According to ML-r²SCAN, CsScF4(0 2 3) in Cmcm has a VBM depth below vacuum of 7.97 eV.